amorphous Sb30Se41Te29 by ML-r2SCAN+rVV10 (remark: a learned potential made the glass) → per-atom formation energy -0.08 eV/atom
SbN2Te2 [C2/m], (010) surface by ML-RPBE → RPBE adsorption energy of H 0.26 eV